Machine-learning estimates:

We ran ML-r2SCAN with HSE06 band edges on YNi3 on SiGe(110) (remark: this method failed a lab check) and found that its electron barrier is 0.58 eV.
We ran ML-r2SCAN on Ga(OH)3 in P212121 and found that its hole mass is 8.9 m_e.